Surrogate-model predictions

## monoclinic HfO2 (space group P21/c), Al on Hf's site next to Cd on Hf's site
ML-estimated hybrid DFT (HSE06) results
binding energy Eb (Fermi level at the host's own trapped hole's level, energy released on pairing): 1.03 eV

## 4H-silicon carbide, nearest-neighbor Sb(C)–Ga(Si) pair
ML-predicted hybrid DFT (HSE06) results
binding energy Eb ((Ga(Si)–Sb(C)) (q = 0) from Ga(Si) (q = -1) + Sb(C) (q = +1), energy released on pairing): 0.56 eV

## alpha-aluminum oxide, nearest-neighbor Ge(Al)–Fe(Al) pair
ML-predicted hybrid DFT (HSE06) results
remark: shallow levels aren't counted
transition level ε(2+/3+) measured from the VBM: 0.03 eV